# Approximate values from a learned model for known or invented materials (not simulated directly)

## Cu2PTe4 (space group I-42m)
ML-r2SCAN results
current spin polarization: -2 %

## Ga4AsP3 (space group Amm2), (211)-oriented surface, from the bulk band edges
ML-r²SCAN+rVV10 results
electron affinity χ: 3.8 eV